Machine-learning estimates for possibly hypothetical materials (not simulated directly):

[ML-r2SCAN] Ga4CuNiIr4 [I4_1/acd, no. 142]: estimated band gap including spin-orbit coupling = 0.00 eV
[ML-r2SCAN] Mg5Sc2Ru5Rh2 [Cmcm, no. 63]: optical reflectivity R at 550 nm = 55.5 %